# A fitted model's guesses for possibly hypothetical materials (not calculations)

compound & space group & theory & electron effective mass [m₀] \\
\hline
Mg$_{2}$Ca$_{3}$Sb$_{6}$Te$_{2}$S$_{8}$O$_{4}$ & R$\bar{3}$m & ML-r2SCAN+rVV10 & 0.267 \\